These calculated values have been blurred a little, so none is exact

compound	system	method	binding energy (positive if they attract) (Be_Ga(-1) + H_i(+1) → Be_Ga–H_i(0)) [eV]
α-GaN	Be–H defect pair (Be_Ga–Hᵢ)	approximate HSE	1.64